Estimates, from a fitted model

# ML-estimated Debye characteristic temperature [K]; ML-estimated formation enthalpy [eV/atom]
ZrRhGe | 360 -1.00
Yb$_3$P$_4$Pd$_7$ | 215 -1.00
Mg$_{0.3}$Cu$_{0.7}$Ti$_2$O$_5$ (Cmcm, no. 63) | 589 -2.84
Pt$_2$CrB$_{10}$ | 629 -0.20
AgCa$_2$Ni$_2$ | 266 -0.18
ErPtSb | 256 -1.27
ZrFe$_{1.55}$Co$_{0.45}$ | 412 -0.30
N$_2$B$_{17}$ (R$\bar{3}$m, no. 166) | 1271 -0.27
Si$_6$ScMn$_6$ | 687 -0.44
Nb0.11Ti0.89Se2 | 229 -1.18
SiAl$_3$ | 433 -0.02
NaAl$_2$ | 413 -0.03
Nb4Zr8Re2 | 242 -0.17
LaNi$_9$Sn$_4$ (I4/mcm, no. 140) | 299 -0.34
LaSn$_{0.8}$Pb$_{2.2}$ | 149 -0.59
CeNiAl$_4$Si$_2$ | 439 -0.55
Hf$_3$Au$_4$C$_4$ | 271 -0.27
Al$_{1.01}$Co$_{0.4208}$Si$_{0.0742}$Ni$_{0.495}$ | 557 -0.60
Cu$_{2.89}$Ag$_{0.11}$SbSe$_4$ | 235 -0.22
SrIn$_5$ | 166 -0.30
Al$_3$Sc$_{0.83}$Ti$_{0.17}$ (Pm$\bar{3}$m, no. 221) | 570 -0.45
CePt$_2$Ga$_9$ | 253 -0.54
Ca7Ga2Ge3Si2 | 352 -0.62
Ni7AsSe4S3 | 304 -0.41
Te0.98P0.02FeAsO0.85 (P4/nmm) | 208 -0.61
EuBi$_2$ | 140 -0.75
Ge$_{13}$Eu | 283 -0.10
Sr$_2$CuTe$_{0.88}$W$_{0.12}$O$_6$ | 393 -2.20
Li$_{0.88}$Nb$_3$O$_{0.4}$N$_{3.6}$ | 483 -1.31
CaCu$_2$SnSe$_2$S$_2$ | 234 -0.83
Ti$_{2.94}$Nb$_{0.06}$Ir | 239 -0.58
NiS$_3$ | 356 -0.33